Machine-learning estimates for possibly hypothetical materials (not simulated directly).

Within an ML model of the study of a defect (r2SCAN+rVV10, against HSE06's band edges), an interstitial Zn atom in Ag2HgGeTe2Se2 [C2, No. 5] (remark: further charges may be stable) is found to have an energy of formation of the defect with the Fermi energy at the gap centre, in the growth limit that favours it of 1.33 eV.
Within an ML model of a dielectric-dependent hybrid+SOC, the NaSbO3–Ba0.5Pb0.5TiO3 heterointerface on a (001) K0.5Na0.5TaO3 substrate (remark: this method failed a lab check) is found to have a CBO (Ba0.5Pb0.5TiO3 − NaSbO3) of 1.12 eV.
Within ML-r2SCAN+rVV10 with HSE06 band edges, monolayer GaTe on Ir(100) (remark: this method failed a lab check) is found to have an E_c − E_F at the interface of 0.92 eV.
Within ML-r2SCAN, Ti2NbO6 (0001) [P-31m, No. 162] is found to have a work function of 4.67 eV.
ThTiAl3Fe7Ge8 [R3, No. 146] was studied in ML-r2SCAN, where its shear modulus equals 77 GPa.
Within ML-r2SCAN, SrLaTcN4 [P21/m, No. 11] is found to have a CBM effective mass of 1.45 m0.
F on O's site in In4Sn3O12 [P1] was studied in ML-HSE06 (remark: further charges may be stable), where its (1+/0) defect level above the top of the valence band equals 2.77 eV.
Within ML-r2SCAN, RhSn4 [P3121, No. 152] is found to have an estimated E_gap of 0.00 eV.